Surrogate-model predictions

Task: estimate the ML-r²SCAN result for $\mathrm{N_{i}}$ diffusion in hexagonal SiC in P6$_3$mc (4H, charge state -3).
Answer: migration barrier 2.43 eV

Q: What does ML-predicted HSE06 give for diffusion of oxygen-site sulfur via oxygen vacancies in monoclinic Al$_2$O$_3$ in C2/m (θ-phase, charge state -2)?
A: The migration barrier is 4.64 eV.

Task: estimate the ML-HSE06 result for $\mathrm{Ar_{i}}$ diffusion in rhombohedral LiTaO$_3$ in R3c (rhombohedral, charge state 0).
Answer: migration barrier 0.96 eV

Task: estimate the ML-estimated r²SCAN result for Mn migration by the interstitial mechanism in HfO2 in Pca21 (polar orthorhombic, charge +2).
Answer: migration barrier 2.78 eV

Task: estimate the ML-estimated r²SCAN result for $\mathrm{B_{i}}$ diffusion in monoclinic Ga$_2$O$_3$ in C2/m (β-phase, charge state +1).
Answer: migration barrier 1.36 eV